These calculated values have been blurred a little, so none is exact.

Using approximate DFT-HSE06, we find that the binding energy for p-type limit, EF = Ev (isolated defects minus complex) for B on Si's site next to Sb on Si's site in diamond cubic Si (Fd-3m) is about 0.6 eV.
The table lists the approximate DFT-HSE06 binding energy for EF = Ev + Eg/2 (isolated defects minus complex) for the Ti(Hf)–Y(Hf) center in ordered Hf0.5Zr0.5O2 (Pc, #7, ordered arrangement of the alloy atoms) as 0.1 eV.
For a system consisting of the La(Hf)–Sc(Hf) center in ordered Hf0.5Zr0.5O2 (Pc, #7, ordered arrangement of the alloy atoms) (remark: the host may rearrange around La_Hf–Sc_Hf(+1); the host may rearrange around La_Hf(+1)), the approximate DFT-HSE06 binding energy for (La(Hf)–Sc(Hf))[+1] formed from La(Hf)[+1] + Sc(Hf)[0] (isolated defects minus complex) is about 0.81 eV.
Applied to the In(Hf)–Mg(Hf) center in monoclinic HfO2, approximate DFT-HSE06 gives the binding energy for EF = Ev + Eg/2 (isolated defects minus complex) as about -0.81 eV.
The approximate DFT-r2SCAN binding energy for (Nb(Ti)–V(Ti))[+1] formed from Nb(Ti)[+1] + V(Ti)[0] (isolated defects minus complex) for the Nb(Ti)–V(Ti) center in rutile (TiO2) (remark: sensitive to the host's soft mode; the host may rearrange around Nb_Ti–v_Ti(+1); the host may rearrange around v_Ti(0)) is 0.22 eV.
For Mg on Zr's site next to Mg on Zr's site in monoclinic ZrO2 (P21/c), we find the approximate DFT-r2SCAN binding energy for (Mg(Zr)–Mg(Zr))[-2] formed from Mg(Zr)[-2] + Mg(Zr)[0] (isolated defects minus complex) to be about 1.05 eV.
[approximate DFT-HSE06] The binding energy for (V(S)–V(Zn))[0] formed from V(S)[+2] + V(Zn)[-2] (isolated defects minus complex) for the V(S)–V(Zn) center in zinc-blende ZnS (F-43m, #216) is 2.6 eV.
Result for the Ti(Hf)–H(i) center in monoclinic HfO2 (P2_1/c, #14), approximate DFT-r2SCAN level, binding energy for (Ti(Hf)–H(i))[-3] formed from Ti(Hf)[-2] + H(i)[-1] (isolated defects minus complex): about 0.07 eV.
For the binding energy for (F(O)–V(O))[-1] formed from F(O)[-1] + V(O)[0] (isolated defects minus complex) for F on O's site next to a vacancy of O in α-quartz SiO2 (P3221), the approximate DFT-HSE06 value is about 0.24 eV.
If you need the binding energy for n-type limit, EF = Ec (isolated defects minus complex) for the Hf(In)–O(i) center in bixbyite In2O3, approximate DFT-HSE06 gives about 1.49 eV.
Q: What is the approximate DFT-HSE06 binding energy for n-type limit, EF = Ec (isolated defects minus complex) for a vacancy of O next to interstitial H in MgO (Fm-3m) (remark: the atom fills the vacancy)? A: about 0.42 eV.
Note that the approximate DFT-HSE06 binding energy for n-type limit, EF = Ec (isolated defects minus complex) for the B(Ge)–Ga(Ge) center in diamond-cubic Ge (Fd-3m, #227) is about -0.56 eV.
Applied to the Hf(In)–V(Ga) center in Ga1 In1 O4 Zn1 (P2/m, #10, ordered arrangement of the alloy atoms) (remark: Hf_In–v_Ga can rearrange into a lower defect; v_Ga can rearrange into a lower defect), approximate DFT-HSE06 gives the binding energy for (Hf(In)–V(Ga))[-2] formed from Hf(In)[+1] + V(Ga)[-3] (isolated defects minus complex) as about 0.96 eV.
With the approximate DFT-r2SCAN functional, the binding energy for (F(i)–F(i))[+1] formed from F(i)[0] + F(i)[+1] (isolated defects minus complex) for the F(i)–F(i) center in fluorite CaF2 (remark: the host may rearrange around F_i(+1)) works out to about 0.2 eV.
